Machine-learning estimates, not calculations

Si, In in interstitial configuration in the +3 charge state, diamond-cubic; ML-estimated r2SCAN; long-range migration barrier 1.22 eV
4H-SiC, Cl at a site normally held by C as a nearest neighbour of one Pd atom in place of a host Si atom; ML-estimated HSE06; binding energy (positive if they attract) (Fermi level at mid-gap) 2.99 eV
zinc-blende BN, nearest-neighbour configuration of Be at a site normally held by B and Mn on the B sublattice; ML-predicted HSE06; pair binding energy (Be_B(-1) + Mn_B(+1) → Be_B–Mn_B(0)) 0.9 eV
o-HfO2 in Pca21, Ag on the Hf site paired with a C atom occupying an O site; estimated HSE06 (remark: shallow levels aren't counted); energy of the -3/-5 transition above the valence band top 3.98 eV
wurtzite GaN in P63mc, Sn on the Ga sublattice as a nearest neighbour of Sb substituting for Ga; ML-HSE06 (remark: shallow levels aren't counted); transition level above valence band (+2/+1) 2.98 eV
wurtzite AlN, complex of the S-on-N substitution and substitutional As on the N site at nearest-neighbour separation; ML-HSE06 (remark: shallow levels aren't counted); +3/+2 thermodynamic level (from VBM) 0.33 eV
quartz (SiO2) in P3221, As on O's site next to N on O's site; surrogate HSE06 (remark: shallow levels aren't counted); energy of the 0/-1 transition above the valence band top 5.18 eV
α-Al2O3, Sn-on-Al substitution paired with In at a site normally held by Al at nearest-neighbour distance; surrogate HSE06; complex binding energy with E_F at the conduction band's bottom 0.1 eV
Ga2O3 in C2/m, H interstitial in the -1 charge state, β-phase; ML-r2SCAN; activation energy for migration 1.03 eV
HfZrO4 in Pc, Na on Zr's site next to Ti on Hf's site, an ordered alloy; ML-predicted HSE06; binding energy (positive if they attract) (Na_Zr(+1) + Ti_Hf(0) → Na_Zr–Ti_Hf(+1)) 0.51 eV
bixbyite In2O3 in Ia-3, Te_O-Na_i pair; ML-estimated HSE06; pair binding energy for a Fermi level at mid-gap 0.2 eV
zinc-blende GaP, Cd_Ga-I_P pair; ML-estimated HSE06; binding energy of the +1 complex 0.95 eV
monoclinic ZrO2, complex of the F interstitial and a single Na interstitial at nearest-neighbour separation; surrogate HSE06 (remark: shallow levels aren't counted); thermodynamic charge transition level (+1/0) from the valence band 1.11 eV
wurtzite ZnO, migration of the vanadium interstitial, 1+ charge state; ML-DFT-r2SCAN; migration barrier 0.98 eV
ZnTe in F-43m, nearest-neighbor pair of interstitial H and an O atom occupying a Te site; ML-estimated HSE06; energy lowering upon pairing, O_Te(0) + H_i(+1) → O_Te–H_i(+1) 0.9 eV
crystalline InGaZnO4, with Ga and Zn ordered in rows, complex of Ca in place of one Ga atom and a Zr_In substitution; surrogate HSE06; complex binding energy, Ca_Ga(-1) + Zr_In(+1) → Ca_Ga–Zr_In(0) 0.43 eV